Predictions of a model fitted to DFT for possibly hypothetical materials:

With ML-DFT-r2SCAN, we obtain for an orthorhombic YSbO3(010) slab in #62 (from the bulk band edges) an IP of 5.09 eV.
Calculations on a rhombohedral Cs3Zr7P9PbO39(01-12) slab in #167 (from the bulk band edges) with ML-DFT-r2SCAN yield an IP of 7.47 eV.
With ML-DFT-HSE06, we obtain for the (120) surface of K2Bi2B2P4O16(OH)2 in P-1 (from the bulk band edges) an IP of 7.98 eV.
Calculations on a monoclinic GaPSe2S2(100) slab in #5 (from the bulk band edges) with ML-r2SCAN+rVV10 yield an IP of 6.31 eV.
Calculations on the (101) surface of Ca2ZnN2 in Ibam (from the bulk band edges) with ML-DFT-r2SCAN yield an IP of 2.84 eV.
With ML-DFT-r2SCAN, we obtain for a monoclinic Ti3N4(20-1) slab in #12 (from the bulk band edges) an IP of 5.72 eV.
With ML-r2SCAN+U, we obtain for the (110) surface of CaFeWO4 in Cmcm (from the bulk band edges) an IP of 3.40 eV.
Calculations on an orthorhombic HfGd2O5(110) slab in #63 (from the bulk band edges) with ML-DFT-HSE06 yield an IP of 6.55 eV.